Surrogate-model predictions

At the ML-r2SCAN+rVV10 level, a film of Ca$_4$Sb$_2$O(001) on BaS$_3$(001) shows a work of separation W$_{sep}$ of 0.76 J/m2.
At the ML-r2SCAN+rVV10 level, a film of rhombohedral Ga$_2$O$_3$(01$\bar{1}$2) on ScNbO$_4$(010) shows a work of separation W$_{sep}$ of 2.02 J/m2.
According to ML-r2SCAN+rVV10, the W-terminated W$_2$B(001) (CuAl2 type)/La(001) interface (remark: this method has passed no lab check, and failed one on pairs that react) has a work of separation W$_{sep}$ of 2.99 J/m2.
According to ML-r2SCAN+rVV10, Fm-3m VN(100) on Pnma ThSe2(100) (remark: this method failed a lab check: work of separation) has a work of separation W$_{sep}$ of 0.67 J/m2.
According to ML-r2SCAN+rVV10, a film of ZrC(100) on CaMg$_2$Sb$_2$(0001) (remark: this method failed a lab check: work of separation) has a work of separation W$_{sep}$ of 0.96 J/m2.
According to ML-r2SCAN+rVV10, a film of CuGaSe$_2$(101) on TiNiSn(110) has a work of separation W$_{sep}$ of 1.86 J/m2.
At the ML-r2SCAN+rVV10 level, a film of MgI$_2$(01$\bar{1}$1) on RbYS$_2$(11$\bar{2}$0) shows a work of separation W$_{sep}$ of 0.53 J/m2.
At the ML-r2SCAN+rVV10 level, a film of TaIr$_3$(111) on SrPd$_2$(111) shows a work of separation W$_{sep}$ of 2.99 J/m2.
At the ML-r2SCAN+rVV10 level, I4/mcm Ta2Ni(211) on Im-3m Na(110) shows a work of separation W$_{sep}$ of 1.49 J/m2.
At the ML-r2SCAN+rVV10 level, a film of LaBO$_3$(101) on Rb$_2$TeCl$_6$(100) shows a work of separation W$_{sep}$ of 0.33 J/m2.
At the ML-r2SCAN+rVV10 level, a film of TiH$_2$(101) on LaMg$_3$(110) shows a work of separation W$_{sep}$ of 1.72 J/m2.
At the ML-r2SCAN+rVV10 level, P63/mmc Zr3Al3C5(0001) on I4/mmm NbPd3(112) shows a work of separation W$_{sep}$ of 3.71 J/m2.